ML-r2SCAN+U predicts that Cd2TaVO6 (space group No. 146) has a dE_g/dP of -7 meV/GPa.